Estimates, from a fitted model

Columns: ML-estimated energy gap [eV]; ML-estimated highest optical phonon frequency [cm⁻¹]; ML-estimated shear modulus [GPa]
Pb₀.₈₅Sr₀.₁₅Se is 0.61, 94.9, 26
Fe₁.₀₉₁Al₁.₃₃₅₆Ga₀.₅₇₂₄O₄ is 2.9, 779, 80
Na₂Cu₃(SeO₃)₄ [P1̄, #2] is 2.8, 867, 19
TlSbP₂S₆ is 2.3, 567, 11
RbGe₂Cl₇ is 4.6, 394, 5.6
Mg3Be2Si2As4P2 is 1.6, 537, 42
Li₀.₅₄Cu₂.₄₆PS₄ is 2.4, 569, 29
Fe5Ho3O12 is 1.9, 722, 74
CdAg₂SnSe₄ is 1.1, 233, 13
In₀.₃₂Ga₃.₆₈Sb₃As is 0.63, 248, 34
Cu2GeBi2S6 is 1.2, 376, 23
Ta₇Pt₃O₁₉ is 2.3, 875, 80
Ba₅YO₆ is 3.9, 359, 39
Ag₆Te₀.₂₅PS₄.₇₅Cl is 2.0, 514, 11
Nd₀.₀₁Lu₁.₉₉O₃ is 5.6, 626, 74
Ga₃Ge₉Si₃N₁₃ is 2.8, 846, 80